Surrogate-model predictions

Compound, Theory, Remark, Result
TaS2(0001) on top of Pt2Ge(10-10), ML-r2SCAN+rVV10, -, separation work 1.26 J m⁻²
Cu2ZnSiTe4(110) on top of Rb2Te(110), ML-r2SCAN+rVV10, -, separation work 0.56 J m⁻²
Hf3AlN(010) on top of SrZnO2(001), ML-r2SCAN+rVV10, this method failed a lab check: work of separation, separation work 3.27 J m⁻²
Pt5Se4(001) on top of GaP(110), ML-r2SCAN+rVV10, this method failed a lab check: work of separation, separation work 0.91 J m⁻²
TiAl(101)/Si-terminated Mo5Si3(110) (W5Si3 type) stack, ML-r2SCAN+rVV10, "this method has passed no lab check, and failed one on pairs that react", ideal work of separation (W_sep) 3.41 J m⁻²
Sb(0001)/LaAlO3(10−14) (rhombohedral perovskite type) stack, ML-r2SCAN+rVV10, this method failed a lab check: a work of adhesion's change between two substrates, ideal work of separation (W_sep) 0.4 J m⁻²
P63/mmc Ti2GaC(0001) on Im-3m Cs(100), ML-r2SCAN+rVV10, -, separation work 0.8 J m⁻²
P63/mmc CuS(0001) on P-6m2 MoP(10-10), ML-r2SCAN+rVV10, -, separation work 1.6 J m⁻²
Mo5Si3(101) on top of ErMg(110), ML-r2SCAN+rVV10, -, separation work 3.13 J m⁻²
R-3 ZnSnF6(01-12) on I41/amd SrCu2O2(100), ML-r2SCAN+rVV10, -, separation work 0.7 J m⁻²
TiSi2(001) (Fddd) on top of GaSe(0001) (P63/mmc), ML-r2SCAN+rVV10, this method failed a lab check: work of separation, separation work 0.45 J m⁻²
VRh3(100) on top of NbRuSb(100), ML-r2SCAN+rVV10, this method failed a lab check: work of separation, separation work 3.89 J m⁻²
AuSn(10-11) on top of YbSi2(11-20), ML-r2SCAN+rVV10, -, separation work 1.75 J m⁻²
Sb2S3(101) on top of Au2O3(110), ML-r2SCAN+rVV10, -, separation work 1.92 J m⁻²
VRh3(100) on top of CuGaO2(01-12), ML-r2SCAN+rVV10, this method failed a lab check: work of separation, separation work 2.24 J m⁻²
HfIr3(100) on top of TaN(11-20) (P-62m), ML-r2SCAN+rVV10, -, separation work 3.83 J m⁻²
Pnma Ni3B(001) on I41/amd WB(001), ML-r2SCAN+rVV10, -, separation work 4.95 J m⁻²
Fm-3m TiC(100) on P42/mnm MnO2(100), ML-r2SCAN+rVV10, this method failed a lab check: work of separation, separation work 1.98 J m⁻²
Mo5Ge3(100) on top of TiSi(210), ML-r2SCAN+rVV10, -, separation work 2.3 J m⁻²
Ti3Al(10-10) on top of Ni2B(110), ML-r2SCAN+rVV10, -, separation work 4.65 J m⁻²
PtSi(011) on top of CrO2(101), ML-r2SCAN+rVV10, -, separation work 2.55 J m⁻²
GaGeTe(0001) on top of Mg3Sb2(10-11), ML-r2SCAN+rVV10, -, separation work 0.26 J m⁻²
FePt(101) on top of Ba2Bi2O5(100), ML-r2SCAN+rVV10, this method failed a lab check: work of separation, separation work 1.43 J m⁻²
TbNiSb(100) on top of Er2O2Se(0001), ML-r2SCAN+rVV10, -, separation work 1.38 J m⁻²
Ag(111) on InTaO4(−111) (wolframite structure), ML-r2SCAN+rVV10, this method failed a lab check: a work of adhesion's change between two substrates, ideal work of separation (W_sep) 0.77 J m⁻²
Pm-3m HfRu(111) on Pm-3m HoTl(111), ML-r2SCAN+rVV10, -, separation work 3.47 J m⁻²
BaZrO3(100) on top of LaOCl(001), ML-r2SCAN+rVV10, -, separation work 0.68 J m⁻²
BaAgP(0001) on top of Nd2O2Se(0001), ML-r2SCAN+rVV10, -, separation work 0.42 J m⁻²
YB6(111) on top of NdB6(111), ML-r2SCAN+rVV10, -, separation work 2.96 J m⁻²
CuAu(110) on top of Zr5Si3(10-10), ML-r2SCAN+rVV10, -, separation work 3.48 J m⁻²
HfS2(0001) on top of hexagonal GaN(10-10), ML-r2SCAN+rVV10, -, separation work 0.45 J m⁻²
LuS(100) on top of Pd4S(110), ML-r2SCAN+rVV10, -, separation work 3.21 J m⁻²